ML-r²SCAN+rVV10 with HSE06 band edges predicts that cubic YPd3(100)/tetragonal ZnF2(100) (remark: this method failed a lab check) has an electron barrier of 0.97 eV.

ML-r²SCAN+rVV10 with HSE06 band edges predicts that hexagonal Zn(10-10)/rhombohedral NaNO3(0001) (remark: this method failed a lab check) has an electron barrier of 1.06 eV.